Approximate values from a learned model for known or invented materials (not calculations)

Within ML-r2SCAN, the (001) surface of Co2InGa in P4/mmm is found to have a WF of 4.14 eV.

Within ML-r2SCAN+rVV10, Rb2CeAs2S7 in C2, No. 5 is found to have a predicted band gap Eg of 0.79 eV.

The V(Pt) defect in PtN2Se2 in C2/m, No. 12 was studied in ML-HSE06 (remark: further charges may be stable), where its charge-state transition level (0/1-) referenced to the VBM equals 1.48 eV.

amorphous SiMgLaOxNy (Si:Mg:La = 62:27:11, O:N = 85:15) was studied in ML-r2SCAN+rVV10 (remark: a learned potential made the glass), where its formation energy relative to the pure elements equals -2.77 eV/atom.

Within ML-r2SCAN, the Pt(Li) alloy at 550 K is found to have a grain-boundary segregation free energy ΔG_seg of 0.01 eV.

a film of a-Mg0.6Zr0.4O1.4 on germanium was studied in ML-r2SCAN with hybrid band edges (remark: a learned potential made the glass; this method failed a lab check), where its ΔEc (Mg0.6Zr0.4O1.4 relative to Ge) equals 2.62 eV.

Within ML-r2SCAN, Ba8Na2Cr3Au3 in P-3m1 is found to have a resistivity ρ at 300 K of 92 μΩ-cm.

Within ML-r2SCAN+rVV10 with HSE06 band edges, the Si(S) defect in Ba2TiS4 in P21/m, No. 11 (in the growth that favours it most) (remark: further charges may be stable) is found to have an E_form (EF at midgap) of 3.50 eV.

Within ML-RPBE, TiPt2Zn(101) surface in I4/mmm, No. 139 is found to have a RPBE adsorption energy of H of -0.29 eV.

Ti2RhRu in P4/mmm, No. 123 was studied in ML-r2SCAN, where its predicted band gap Eg equals 0.00 eV.

Er2Ta3Ir15(113) surface in P4/mmm, No. 123 was studied in ML-r2SCAN, where its γ_surf equals 2.73 J/m².

GePu2O6(001) surface in P42/mnm, No. 136 was studied in ML-r2SCAN, where its γ_surf equals 1.04 J/m².

Cs2MgGeTe4(201) surface in Cm, No. 8 was studied in ML-r2SCAN+rVV10, where its γ_surf equals 0.26 J/m².

Within ML-PBEsol+U, SrScRuO6 in P312, No. 149 is found to have a static dielectric constant of 25.5.

double-layer CoC2N2S2 was studied in ML-r2SCAN+rVV10 (remark: this method failed a lab check), where its work of separation W_sep equals 0.219 J/m².

Within ML-r2SCAN+rVV10, amorphous BYGeAlOxNy (B:Y:Ge:Al = 72:11:10:7, O:N = 67:33) (remark: a learned potential made the glass) is found to have a Young modulus of 79 GPa.